# Machine-learning estimates for real and hypothetical materials

Compound & Symmetry & Theory & Shear modulus [GPa] \\
\hline
La$_{8}$PtAs$_{3}$Te$_{4}$ & R-3m & ML-r2SCAN+rVV10 & 32.6 \\
CaSrPtO$_{3}$ & C2/m & ML-DFT-r2SCAN & 62 \\
Ca$_{2}$CuAl & R3m & ML-r2SCAN+rVV10 & 10.7 \\
Ti2CrO4 & C2/c & ML-r2SCAN+U & 73 \\
CuAl$_{2}$SbAsSe$_{4}$ & P3m1 & ML-DFT-r2SCAN & 14.6 \\
In$_{3}$Fe$_{9}$Sn$_{2}$N & R3 & ML-DFT-r2SCAN & 43.8 \\
Na$_{3}$LaAc$_{2}$Te$_{6}$ & C2/m & ML-r2SCAN+rVV10 & 17.0 \\
CdTiO$_{3}$ (cadmium titanate) & R-3 & ML-DFT-r2SCAN & 55 \\